Estimates, from a fitted model

Columns: ML-estimated Debye temperature [K]; ML-estimated melting point [kelvin]
Ca1 Pd2 Ta2 (#139) is 229 1662
TmCuSb2 is 208 1362
Fe2 Sb2 Sr1 is 213 1427
Nd0.61Ce0.39 is 144 1094
La1 P3 Rh1 is 382 1627
ordered Er2I2.5Cl0.5 is 146 1230
Pd5Au2 is 242 1563
O3 Sn7 is 201 803